* barium oxychloride (R-3, rhombohedral): ML-r²SCAN and r²SCAN+rVV10 low-frequency dielectric constant 7.5
* BaPd3Hf4O12 (P31c): ML-r²SCAN and r²SCAN+rVV10 low-frequency dielectric constant 23.7